SnGaIn2Mn3Sc2 (P312) by ML-r²SCAN → formation energy with spin-orbit coupling -0.32 eV/atom
Ru2AuYO6 (Cm) by ML-r²SCAN → volume 13.1 Å³/atom
Ac2PtSe (R-3m) by ML-r²SCAN+rVV10 → resistivity times mean free path along best axis 36.0 ×10⁻¹⁶ Ω m²
Sr2Ca12Mn3Se17 (P21/c) by ML-r²SCAN+rVV10 shifted to the HSE06 gap → refractive index at long wavelengths 2.30
Hf2ScTiNb8 (P4/mmm) by ML-r²SCAN → interband ε2 (0.5 eV) 132
In15Ag2Mg2 (R-3m) by ML-r²SCAN → mean interband ε2 from 800 to 2500 nm 91.7
Mg3Bi2Te6 (R-3m) by ML-r²SCAN + SOC → r2SCAN gap with the coupling 0.21 eV
CuZrNb4 (F-43m) by ML-r²SCAN → largest spin moment within a sphere 0.19 μB
TaCoPa (P42/mmc) by ML-r²SCAN → size of the spin polarisation at Fermi level 1.2 %
CaLaNi2 (Pccm) by ML-r²SCAN → resistivity times mean free path 23.1 ×10⁻¹⁶ Ω m²
Rb3Ba2US6 (C2/m) by ML-r²SCAN+rVV10 → distance to the next conduction band of its spin 0.00 eV
CaBaAsF (P4/nmm) by ML-DD-r²SCANH with spin-orbit coupling → excess of the least direct gap over the band gap by DD-r2SCANH 0.018 eV
monoclinic LuNbO4(110) grown on cubic Rb2O(100) by ML-r²SCAN+rVV10 → interface dipole 2.18 eV
PaCsOCl4 (C2/m) by ML-r²SCAN + SOC → r2SCAN gap with the coupling 2.90 eV
Al7Sr7Se15S2 (I41/amd) by ML-r²SCAN + SOC → valence spin splitting 0.00 meV
TbAl3 (Pm-3m), (111) surface by ML-r²SCAN → tensile surface stress averaged over directions 0.88 N/m